Estimated by a model fitted to DFT

4H-SiC, extra, interstitial C atom beside substitutional Br on the Si sublattice
functional: ML-HSE06
binding energy evaluated at the valence band's top: -1.63 eV

bulk 2H-WSe2, 1NN complex of a single K atom replacing W with Zn occupying one W site
functional: ML-predicted HSE06
binding energy (positive if they attract) (K_W(0) + Zn_W(0) → K_W–Zn_W(0)): 1.9 eV

2H-WS2, Li on W's site next to interstitial Fe
functional: surrogate HSE06
binding energy (positive if they attract) (between neutral defects): 3.46 eV

cubic Y2O3 (space group Ia-3), 1NN complex of Mo substituting for Y with Cl at an interstitial site
functional: ML-predicted HSE06
complex binding energy, Mo_Y(+1) + Cl_i(0) → Mo_Y–Cl_i(+1): 1.02 eV

wurtzite GaN, Mn on the Ga sublattice adjacent to the Fe-on-Ga substitution
functional: surrogate HSE06
binding energy for E_F pinned at mid-gap: 0.22 eV

zinc-blende GaAs, Ag on Ga's site next to N on As's site
functional: surrogate HSE06
fixed-charge binding energy (q = 0): 0.47 eV

zinc-blende GaSb, Te_Sb-H_i pair
functional: ML-estimated HSE06
pair binding energy for a Fermi level at the valence band's top: -0.19 eV

orthorhombic Si2N2O, silver atom occupying a silicon site next to tellurium on the oxygen site
functional: surrogate HSE06
binding energy of the complex formed via Ag_Si(0) + Te_O(+1) → Ag_Si–Te_O(+1): 3.8 eV

wurtzite AlN, silicon replacing an aluminum atom next to an extra, interstitial iron atom
functional: estimated HSE06
energy lowering upon pairing, Si_Al(-1) + Fe_i(0) → Si_Al–Fe_i(-1): 1.2 eV

bixbyite Sc2O3, Si on the Sc sublattice directly beside C occupying one Sc site
functional: ML-predicted HSE06
reaction energy gain for C_Sc(-3) + Si_Sc(-1) → C_Sc–Si_Sc(-4): 1.59 eV

zinc-blende ZnS, Mg_Zn-Na_Zn pair
functional: ML-predicted HSE06
binding energy of the complex formed via Mg_Zn(0) + Na_Zn(-1) + h⁺ → Mg_Zn–Na_Zn(0): 0.09 eV

beta-Ga2O3 (space group C2/m), interstitial Ni beside a Mg atom occupying a Ga site
functional: estimated HSE06
charge-neutral pair binding energy: 3.2 eV

CaF2 (space group Fm-3m), first-neighbour pair formed by the O_i defect and substitutional Cl on the F site
functional: ML-estimated HSE06
binding energy evaluated at the conduction band's bottom: 0.6 eV

HfZrO4 (space group Pc), Zn substituting for Zr immediately neighbouring interstitial Cu, an ordered alloy
functional: ML-estimated HSE06
pair binding energy for a Fermi level at the conduction band's bottom: 0.34 eV

rutile TiO2, complex of Zn in place of one Ti atom and a F interstitial
functional: ML-predicted HSE06
energy lowering upon pairing, Zn_Ti(0) + F_i(0) → Zn_Ti–F_i(0): 0.68 eV

silicon, F at an interstitial site directly beside the Mn interstitial
functional: ML-predicted HSE06
fixed-charge binding energy for F_i(-1) + Mn_i(+1) → F_i–Mn_i(0): 1.3 eV